crystal  symmetry  case  theory  remark  result
Zr  P6$_3$/mmc, #194  dilute Sc impurity  ML-r2SCAN meta-GGA  -  solution enthalpy referenced to the pure solute element 0.0 eV
GaBi$_3$O$_6$ (gallium bismuth oxide)  R3, #146  -  ML-r2SCAN meta-GGA  -  bulk modulus B$_0$ 76 GPa
Mg$_5$SrO$_6$ (magnesium strontium oxide)  C2/m, #12  (111) slab, from the bulk band edges  ML-HSE06 hybrid DFT  -  IP 5.1 eV
C4H12Te4O6  C2/c  -  ML-r2SCAN+rVV10  -  formation enthalpy -0.5 eV/atom
Tc$_2$N (technetium nitride)  P$\bar{3}$1m, #162  -  ML-r2SCAN meta-GGA  -  estimated electronic band gap 0.0 eV
AgZn$_3$GaS$_5$ (silver zinc gallium sulfide)  P1, #1  Sn$_{Ga}$ center  an ML model of the study of a defect (r2SCAN, against HSE06's band edges)  further charges may be stable  defect formation energy E$_f$ (E$_F$ at midgap, most favorable chemical potentials) 0.6 eV
RhAs/Ga$_2$AsSb(110) interface  -  -  ML-r2SCAN meta-GGA  -  interface energy per unit area 0.5 J m⁻²
CuCaO2  Pba2  Ba on Ca's site  ML-r2SCAN with HSE06 band edges  further charges may be stable  donor level (+1/0) above E$_v$ 0.5 eV
BeSnSe$_2$ (beryllium tin selenide)  R3m, #160  H$_{i}$ center  an ML model of the study of a defect (r2SCAN+rVV10, against HSE06's band edges)  further charges may be stable  defect formation energy E$_f$ (E$_F$ at midgap, most favorable chemical potentials) 1.0 eV
non-crystalline Zr$_{15.7}$Ta$_{15.1}$O$_{69.2}$  -  -  ML-r2SCAN+rVV10  a learned potential made the glass  energy of formation ΔE$_f$ -3.3 eV/atom
HfPt$_3$/3C-SiC(001) interface  -  -  ML-r2SCAN meta-GGA  -  interface energy per unit area 1.4 J m⁻²
non-crystalline Al–Si–Y–O–N (22.2 at.% Al, 8.6 at.% Si, 8.2 at.% Y, 58 at.% O and 3.1 at.% N)  -  -  ML-r2SCAN meta-GGA  a learned potential made the glass  estimated band gap E$_g$ including band-tail states 4.0 eV
phosphorene monolayer on a Sb(0001) electrode  -  -  ML-r2SCAN+rVV10  -  work of separation without relaxation 0.3 J m⁻²
ZnBeSe2  Pna21  -  ML-HSE06 hybrid DFT  -  estimated electronic band gap 3.7 eV
Rb$_2$S$_5$Si$_2$  Amm2, #38  -  ML-r2SCAN+rVV10  -  m$_e$* 1.0 mₑ
Cs2HgSnSe4  P-421c  -  ML-r2SCAN+rVV10  -  valence-band hole effective mass 1.4 mₑ